# Learned estimates of DFT results for real and hypothetical materials (not calculations)

ML-DFT (r2SCAN) run on monoclinic Na2YBiPd2O6 (No. 12) finished: static dielectric constant = 15.2